Estimated by a model fitted to DFT

| crystal | symmetry | case | theory | remark | result |
|---|---|---|---|---|---|
| cubic Y<sub>2</sub>O<sub>3</sub> | - | In at the Y position neighboring Sc at the Y position | estimated DFT-HSE06 | shallow levels aren't counted | transition level ε(0/−) measured from the VBM 5.23 eV |
| 4H-SiC | - | B at the Si position neighboring F at the C position | surrogate DFT-HSE06 | shallow levels aren't counted | transition level ε(+/0) measured from the VBM 1.9 eV |
| In1 P1 | - | Sc at the In position neighboring the H interstitial | ML-predicted DFT-HSE06 | shallow levels aren't counted | transition level ε(+/−) measured from the VBM 1.31 eV |
| beta-Ga<sub>2</sub>O<sub>3</sub> | - | B at the Ga position neighboring the C interstitial | ML-estimated DFT-HSE06 | shallow levels aren't counted | transition level ε(3+/2+) measured from the VBM 0.37 eV |
| Hf1 O2 | Pca2<sub>1</sub> | Be at the Hf position neighboring a Hf-on-O antisite defect | ML-estimated DFT-HSE06 | shallow levels aren't counted | transition level ε(2+/0) measured from the VBM 3.81 eV |
| monoclinic ZrO<sub>2</sub> | P2<sub>1</sub>/c | Mg at the Zr position neighboring S at the O position | ML-DFT-HSE06 | shallow levels aren't counted | transition level ε(0/2−) measured from the VBM 2.53 eV |
| zircon-type ZrSiO<sub>4</sub> | - | Al at the Zr position neighboring B at the Si position | ML-DFT-HSE06 | shallow levels aren't counted | transition level ε(−/2−) measured from the VBM 1.79 eV |
| alpha-quartz GeO2 | P3121 | K on Ge's site next to a vacancy of Ge | ML-predicted DFT-HSE06 | shallow levels aren't counted | transition level ε(−/2−) measured from the VBM 3.29 eV |
| alpha-quartz SiO2 | P3221 | C on Si's site next to interstitial vanadium (V, which isn't a vacancy) | estimated DFT-HSE06 | shallow levels aren't counted | transition level ε(0/−) measured from the VBM 6.18 eV |
| As1 Ga1 | - | Sb at the Ga position neighboring the Fe interstitial | ML-DFT-HSE06 | shallow levels aren't counted | transition level ε(2+/+) measured from the VBM 1.27 eV |
| alpha-CaF<sub>2</sub> | - | Mg at the Ca position neighboring the N interstitial | ML-estimated DFT-HSE06 | shallow levels aren't counted | transition level ε(+/0) measured from the VBM 3.77 eV |
| Cd1 Te1 | - | N at the Te position neighboring Si at the Te position | estimated DFT-HSE06 | shallow levels aren't counted | transition level ε(+/−) measured from the VBM 0.41 eV |
| bixbyite In2O3 | Ia-3 | Be on In's site next to Ga on In's site | ML-estimated DFT-HSE06 | shallow levels aren't counted | transition level ε(0/−) measured from the VBM 1.27 eV |
| BN | F-43m | Ga on B's site next to Sc on B's site | ML-predicted DFT-HSE06 | shallow levels aren't counted | transition level ε(+/0) measured from the VBM 0.09 eV |
| Ga1 N1 | - | Zr at the Ga position neighboring the K interstitial | surrogate DFT-HSE06 | shallow levels aren't counted | transition level ε(2+/0) measured from the VBM 3.19 eV |
| α-Al2O3 | R-3c | Be on Al's site next to interstitial Ni | ML-estimated DFT-HSE06 | shallow levels aren't counted | transition level ε(0/−) measured from the VBM 4.97 eV |
| 2H-WSe2 | P63/mmc | Al on W's site next to In on W's site | surrogate DFT-HSE06 | shallow levels aren't counted | transition level ε(2−/3−) measured from the VBM 1.02 eV |
| cubic diamond (C) | - | N substitutional neighboring a Si substitutional | surrogate DFT-HSE06 | shallow levels aren't counted | transition level ε(0/−) measured from the VBM 4.3 eV |
| Mg1 O1 | - | I at the O position neighboring a missing Mg atom | ML-DFT-HSE06 | shallow levels aren't counted | transition level ε(+/−) measured from the VBM 1.8 eV |
| cubic BAs | F-43m | La on B's site next to a vacancy of As | surrogate DFT-HSE06 | shallow levels aren't counted | transition level ε(+/0) measured from the VBM 0.65 eV |
| Si | - | P substitutional neighboring the Li interstitial | ML-DFT-HSE06 | shallow levels aren't counted | transition level ε(2+/0) measured from the VBM 0.87 eV |
| 2H-MoS<sub>2</sub> | P6<sub>3</sub>/mmc | Mg at the Mo position neighboring W at the Mo position | ML-estimated DFT-HSE06 | shallow levels aren't counted | transition level ε(0/−) measured from the VBM 0.25 eV |
| rhombohedral perovskite LaAlO<sub>3</sub> | - | B at the La position neighboring Ti at the La position | ML-DFT-HSE06 | shallow levels aren't counted | transition level ε(2+/+) measured from the VBM 0.38 eV |
| Ga1 Sb1 | - | Re at the Ga position neighboring the O interstitial | ML-estimated DFT-HSE06 | shallow levels aren't counted | transition level ε(+/0) measured from the VBM 0.25 eV |
| ordered Hf<sub>0.5</sub>Zr<sub>0.5</sub>O<sub>2</sub> | Pc | In at the Hf position neighboring Y at the Zr position, an ordered alloy | surrogate DFT-HSE06 | shallow levels aren't counted | transition level ε(+/0) measured from the VBM 0.51 eV |